According to ML-r2SCAN, the (110) surface of Pd5Ag2Si3 in Pm has a work function of 4.61 eV.

According to ML-r2SCAN, Rh₂Be₂Zn in C222 has a ΔHf of -0.52 eV atom⁻¹.

According to ML-HSE06 + SOC, In₀.₆₂₅Al₀.₁₈₇₅Ga₀.₁₈₇₅As/In₀.₁₈₇₅Al₀.₈₁₂₅As₀.₅₆₂₅P₀.₄₃₇₅ on InP(001) (remark: this method failed a lab check) has a valence band offset ΔEv (positive if lower in the second layer) of 0.35 eV.

According to ML-r2SCAN, ZrMo₃N₆ in Pbcm has an unscreened plasma frequency of 1.28 eV.

According to ML-r2SCAN, a (201̄) slab of WMnP₂ in P2₁/m has a surface energy per unit area of 1.46 J/m².

According to ML-r2SCAN+rVV10, ordered Rb₀.₄Na₀.₆Cu₂AsSe₄ in I4̄2m has an average electron effective mass of 0.52 mₑ.

According to ML-r2SCAN+rVV10, V(111) covered by Sm(0001) (remark: this method failed a lab check) has an interface separation energy of 3.17 J/m².

According to ML-r2SCAN, a dilute Ba solute in Ag in P63/mmc has a solution energy relative to the elemental solute of 0.87 eV.

According to ML-r2SCAN+D3, a-Si₁₃As₁₉S₆₈ (remark: a learned potential made the glass) has a per-atom formation energy of -0.27 eV atom⁻¹.

At the ML-r2SCAN with HSE06 band edges level, a Si dopant on a Ga site in AgCuGa₂O₄ in P6̄m2 (remark: further charges may be stable) shows a (+/0) CTL above the VBM of 1.57 eV.

According to ML-r2SCAN, a (111) slab of ScTiW₄ in F4̄3m has a surface energy per unit area of 2.92 J/m².

According to ML-HSE06, a (110) slab of CuZnF₄ in C2 (from the bulk band edges) has an IP of 9.45 eV.

At the ML-r2SCAN with HSE06 band edges level, an O-site vacancy in Be₆GeO₈ in P4̄2m (defect formation energy minimized over growth conditions) (remark: further charges may be stable) shows an E_form (EF at midgap) of 2.62 eV.

At the ML-r2SCAN+rVV10 level, BaTe(100) covered by cubic ZrO₂(110) (remark: this method failed a lab check) shows an interface separation energy of 0.71 J/m².

According to ML-r2SCAN+rVV10, a (100) slab of KLa₅C₂Cl₁₀ in P2₁/c has a surface energy per unit area of 0.32 J/m².

According to ML-r2SCAN, NbRu₂Au in P4/mmm has an unscreened plasma frequency of 5.33 eV.